Values estimated by a neural network (not calculations):

ML-r2SCAN gives KBa3Ta3O16 in P-1 a static dielectric constant ε_0 of 12.2. ML-r2SCAN+U predicts that triclinic MoNpHoCa5O12 in No. 2 (remark: 4f levels left out) has an estimated E_gap of 1.31 eV. ML-r2SCAN gives amorphous Al88Si12 oxynitride with 34% N (remark: a learned potential made the glass) a static relative permittivity of 8.9. ML-HSE06 predicts that monoclinic ThCs2Te3 in No. 12 has an estimated E_gap of 2.60 eV. ML-r2SCAN with HSE06 band edges gives V3Ge in contact with AlN(000-1) (remark: this method failed a lab check) an n-SBH of 2.33 eV. ML-r2SCAN gives hexagonal Cu6CaSb4 in No. 174 a plasma frequency of 3.88 eV. ML-r2SCAN+rVV10 with HSE06 band edges gives a Bi2Ir2O7(100)/YCuO2(11-22) stack (remark: this method failed a lab check) an n-SBH of 2.73 eV. ML-r2SCAN with HSE06 band edges predicts that As vacancy in MgSnAs2 in I-42d (in the growth that favours it most) (remark: further charges may be stable) has a defect formation energy E^f for a mid-gap Fermi level of 1.88 eV. ML-HSE06 + SOC predicts that the interface of In0.4375Ga0.5625As0.9375Sb0.0625 with GaSb0.4375As0.5625 on a (001) InP substrate (remark: this method failed a lab check) has a conduction-band offset (GaAs0.5625Sb0.4375 minus In0.4375Ga0.5625As0.9375Sb0.0625) of 0.41 eV. ML-r2SCAN gives the B–Al antisite pair in orthorhombic Al2GaBO6 in No. 33 (charge: 0) a ΔE for site exchange of a nearby atom pair of 2.99 eV. ML-PBEsol+U gives tetragonal Mo2Sc2O7 in No. 88 (remark: without LO-TO splitting) a highest phonon wavenumber at q = 0 (without LO–TO splitting) of 744 cm^-1. ML-r2SCAN gives amorphous Al63Si30Ti7 oxide (remark: a learned potential made the glass) an energy of formation per atom of -3.06 eV/atom. ML-r2SCAN gives trigonal O2HfC3 in No. 164 a modulus of rigidity of 44.3 GPa. ML-HSE06 predicts that amorphous Sc51Si26Al23 oxide (remark: a learned potential made the glass) has an estimated bandgap with tail states of 5.44 eV. ML-r2SCAN with HSE06 band edges gives an interstitial H atom in monoclinic ZnAs2 (in the growth regime where the defect forms most readily) (remark: further charges may be stable) a defect formation energy E^f for a mid-gap Fermi level of 1.72 eV. ML-r2SCAN+rVV10 predicts that non-crystalline Hf0.56Ga0.27Bi0.17Ox (remark: a learned potential made the glass) has a mass per unit volume of 8.36 g/cm³. ML-r2SCAN predicts that C in Mo at 450 K has a free energy change per solute atom on segregation from the bulk to grain boundaries of -2.28 eV. ML-HSE06 gives pyrochlore Ta2Sn2O7 a high-frequency relative permittivity of 6.25. ML-HSE06 + SOC predicts that the interface of Si0.5Ge0.40625Sn0.09375 with Ge0.6875Si0.3125 on a (001) Si substrate (remark: this method failed a lab check) has a conduction-band offset (Si0.3125Ge0.6875 minus Si0.5Ge0.40625Sn0.09375) of 0.13 eV. ML-r2SCAN predicts that orthorhombic RhScCaSe4 in No. 74 has a high-frequency relative permittivity of 8.7. ML-r2SCAN gives Pt5Mg3 in P4/mmm an E_form of -0.73 eV/atom. ML-r2SCAN+rVV10 gives the (10-2) surface of NdGeSe3 in P21/c (remark: 4f levels left out) a VBM depth below vacuum of 5.38 eV. ML-r2SCAN predicts that HfSi2 in contact with InAlAs2(110) has a specific interfacial energy of 0.70 J/m². ML-r2SCAN with HSE06's shift predicts that non-crystalline HfTeOx (Hf:Te = 57:43) (remark: a learned potential made the glass; this method failed a lab check) has an estimated E_Tauc of 3.95 eV.